Output of a DFT surrogate for materials that may not exist (not calculations).

C5H8FClN2 in #12
functional: ML-r2SCAN+rVV10 shifted to the HSE06 gap
589 nm refractive index: 1.7

Rb2BaPaSe4 in #10
functional: ML-r2SCAN+rVV10 shifted to the HSE06 gap
589 nm refractive index: 2.2

Y4Cd3CuAg2F22 in #14
functional: ML-r2SCAN shifted to the HSE06 gap
589 nm refractive index: 1.5

C15H15NSe2 in #2
functional: ML-r2SCAN+rVV10 shifted to the HSE06 gap
589 nm refractive index: 2.0

CaMg3Si4O12 in C2
functional: ML-r2SCAN shifted to the HSE06 gap
589 nm refractive index: 1.6

Ba2PtS in #21
functional: ML-r2SCAN+rVV10 shifted to the HSE06 gap
589 nm refractive index: 3.2

SrCr4GaSn2S11 in #4
functional: ML-r2SCAN shifted to the HSE06 gap
589 nm refractive index: 3.3

Rb2MgBr3Cl in #71
functional: ML-r2SCAN+rVV10 shifted to the HSE06 gap
589 nm refractive index: 1.7